Values estimated by a neural network for possibly hypothetical materials.

Crystal; Space group; Method; Remark; Result
CaSiO2; No. 4; ML-r2SCAN; -; estimated bandgap 0.6 eV
amorphous TiO2-ZrO2-Nb2O5 (44.9 mol% ZrO2 and 7 mol% Nb2O5, balance TiO2); -; ML-r2SCAN+rVV10; a learned potential made the glass; formation energy relative to the pure elements -3.4 eV/atom
SnS monolayer contacted by HfN(100); -; ML-r2SCAN+rVV10; -; energy per unit area to separate the interface into unrelaxed slabs 1.9 J/m^2
film of tetragonal Ir3Si(001) on L21 Co2MnAl(110); -; ML-r2SCAN+rVV10; this method failed a lab check; work of separation W_sep 5.5 J/m^2